Estimates, from a fitted model

Columns: ML-estimated band gap [eV]; ML-estimated volume per atom [Å³]; ML-estimated coefficient of linear thermal expansion [ppm/K]; ML-estimated high-frequency dielectric constant; ML-estimated thermal conductivity k [W m⁻¹ K⁻¹]
Ca3.4Sm0.6Bi3 is 0.25 31.8 16 12.5 0.98
AlO12 is 3.1 14.49 25 2.69 2.30
ordered CuSn0.5Ge0.5S2 is 1.8 20.4 10 9.0 1.32
Cu0.05As1.9Te2.89Se0.01 (C2/m) is 0.68 28.3 18 38.5 1.04
Sr3ReO5Cl0.05Br1.95 is 1.8 19.23 15 3.46 1.37
TlAgTeSe3 is 1.2 27.7 18 10.3 0.387
CuZnGa0.85In0.15Se3 is 1.8 22.3 9 7.1 2.50
AlV(SeO4)2 is 2.8 12.73 13 4.20 2.34